According to ML-HSE, Hf3V4O16 (space group I-42d, no. 122) has a predicted band gap of 3.97 eV.

At the ML-HSE level, MgReO4F (space group C2/m) shows a predicted band gap of 5.63 eV.

According to ML-HSE, Ba3TaMo4 (space group Pnma) has a predicted band gap of 0.00 eV.

At the ML-HSE level, BaTm2NiO5 (space group Pnma) (remark: 4f levels left out) shows a predicted band gap of 4.20 eV.

According to ML-HSE, La12Y4CuAg3S2 (space group Cmcm, no. 63) has a predicted band gap of 0.00 eV.

According to ML-HSE, Ca5Bi2TeSeS6 (space group C2, no. 5) has a predicted band gap of 1.89 eV.

At the ML-HSE level, Ra6Si2OS (space group C2/m, no. 12) shows a predicted band gap of 0.30 eV.

At the ML-G0W0 with spin-orbit coupling level, Bi4CoS7 (space group Fmmm, no. 69) shows a predicted band gap of 0.85 eV.